Estimated by a model fitted to DFT

ML-HSE06 predicts that silver at a hafnium site paired with sodium in place of one zirconium atom in Hf0.5Zr0.5O2 in hafnia's polar orthorhombic form, with Hf and Zr in alternate (001) planes has a binding energy evaluated at mid-gap of -1.06 eV.

ML-predicted HSE06 predicts that a complex of substitutional Ba on the Si sublattice and a F atom at an interstitial site in α-quartz SiO2 has an energy gain upon Ba_Si(+1) + F_i(0) → Ba_Si–F_i(+1) of 2.83 eV.

ML-predicted HSE06 gives platinum substituting for silicon next to a beryllium atom at an interstitial site in diamond cubic Si a pair binding energy at total charge 0 of 1.22 eV.

ML-HSE06 predicts that the Be interstitial and the O vacancy side by side in monoclinic HfO2 has a fixed-charge binding energy (q = 0) of 1.1 eV.

surrogate HSE06 gives a single S atom replacing C next to F at an interstitial site in 3C-SiC a binding energy (positive if they attract) (S_C(+2) + F_i(-1) → S_C–F_i(+1)) of 1.11 eV.

ML-estimated HSE06 predicts that a single Sb atom replacing Al as a nearest neighbour of a single Cu interstitial in alpha-Al2O3 (R-3c) has a binding energy (positive if they attract) (between neutral defects) of 2.02 eV.

ML-predicted HSE06 predicts that a vacant Ga site paired with a C_i interstitial in β-Ga2O3 has an energy lowering upon pairing, v_Ga(-2) + C_i(+2) → v_Ga–C_i(0) of 4.67 eV.

surrogate HSE06 predicts that substitutional Ge on the Zr site adjacent to the Cr interstitial in monoclinic ZrO2 has an energy released by the reaction Ge_Zr(0) + Cr_i(0) → Ge_Zr–Cr_i(0) of 1.3 eV.